Properties predicted by machine learning for real and hypothetical materials

When a pair of Sc_Ir and Ir_Sc antisite defects in Ir2 Sc1 Ti1 (space group #225) (charge: 0) is calculated with ML-r2SCAN, the formation energy of a close antisite pair is 2.2 eV. We ran ML-HSE06 on the (112) surface plane of Co3 Rb2 Te4 (space group #72) (from the bulk band edges) and found that its IP is 4.9 eV. When MgxZn1−xO (x = 0.125)/MgxZn1−xO (x = 0.375), (0001) orientation, at the in-plane lattice constant of GaN is calculated with ML-HSE06 + SOC (remark: this method failed a lab check), the conduction band offset ΔEc (positive if lower in Mg0.125Zn0.875O) is 0.3 eV. When the (100) surface of La3SbO3 (space group C2/m) is calculated with ML-r2SCAN, the IP is 2.4 eV. We ran ML-r²SCAN+rVV10 on AgH7C4S3N2 (space group #31) and found that its shear modulus of elasticity is 6 GPa. When a film of Cd(0001) on rock salt-structured TaC(001) is calculated with ML-r²SCAN+rVV10 (remark: this method failed a lab check), the work of separation is 1.1 J/m^2. We ran ML-r²SCAN+U+rVV10 on the (101) surface plane of Ag2 O7 Sr1 Ta2 (space group #71) and found that its surface energy per unit area is 1.2 J/m^2. When C5 Pb2 Ta6 (space group #164) is calculated with ML-r2SCAN, the E_form is -0.5 eV atom⁻¹.